These calculated values have been blurred a little, so none is exact.

The value we adopt for the approximate HSE06 E(0/2-) - E_VBM of a nearest-neighbor Zn_Al–Ge_Al pair in wurtzite AlN is 5.21 eV.
For Zr on Y's site next to interstitial O in cubic Y2O3 (Ia-3), the approximate HSE06 E(2+/+) - E_VBM is 0.56 eV.
The approximate PBE0 result for the E(-/2-) - E_VBM of a nearest-neighbor Y_Hf–Ta_Hf pair in baddeleyite-type HfO2 is 5.70 eV.
Approximate PBE0 E(2+/+) - E_VBM for a nearest-neighbor Ti_In–C_O pair in bixbyite In2O3: 2.35 eV.
What does approximate r2SCAN give for the E(0/-) - E_VBM of Be_Al in wurtzite AlN? about -0.10 eV.
The E(4+/2+) - E_VBM for a nearest-neighbor C_O–C_O pair in HfZrO4 (Pc, no. 7, ordered mixed crystal) (remark: a level of C_O–C_O may be missing), according to approximate PBE0, is about 2.46 eV.
Turning to As_C in C (Fd-3m, no. 227), the approximate r2SCAN E(+/0) - E_VBM amounts to about 4.0 eV.
For reference, the approximate r2SCAN E(0/3-) - E_VBM for a nearest-neighbor H_i–Vac_Zr pair in monoclinic ZrO2 (P21/c, no. 14) (remark: the host may rearrange around v_Zr–H_i(0)) is about 1.12 eV.
Based on approximate HSE06, the E(-/2-) - E_VBM for a nearest-neighbor Ni_i–S_Si pair in c-Si (remark: S_Si–Ni_i(-1) has rearranged away from the named sites; S_Si–Ni_i(-2) has rearranged away from the named sites; at or just beyond a band edge in HSE06) is estimated at about 1.27 eV.
As for N on O's site next to Sr on La's site in hexagonal La2O3 (P-3m1) (remark: N_O–Sr_La(+6) may not be converged; the host may rearrange around N_O–Sr_La(+4); N_O–Sr_La(+4) may not be converged), the E(6+/4+) - E_VBM with approximate HSE06 comes out at 0.62 eV.
What does approximate PBE0 give for the E(+/-) - E_VBM of a nearest-neighbor O_i–Ti_Ga pair in monoclinic Ga2O3? 2.9 eV.
According to approximate r2SCAN, the E(0/-) - E_VBM for a nearest-neighbor Hf_Si–Hf_Si pair in beta-Si3N4 equals about 4.09 eV.
Evaluating the E(+/-) - E_VBM for a nearest-neighbor Ta_Hf–Si_Hf pair in HfZrO4 (Pc, no. 7, ordered mixed crystal) with approximate PBE0 gives 5.1 eV.
